Surrogate-model predictions

[ML-estimated r²SCAN+rVV10] cubic PtSn2(111) with a δ-NbN(100) overlayer: work of separation = 1.22 J/m²
[ML-estimated r²SCAN+rVV10] orthorhombic Ru5Si3(010) with a L21 Co2FeAl(100) overlayer: work of separation = 4.08 J/m²
[ML-estimated r²SCAN+rVV10] Fm-3m CoSi2(111) on P63/mmc La(0001): work of separation = 3.66 J/m²
[ML-estimated r²SCAN+rVV10] Fm-3m LuS(100) on Pnma YFeO3(001) (remark: this method failed a lab check: work of separation): work of separation = 2.76 J/m²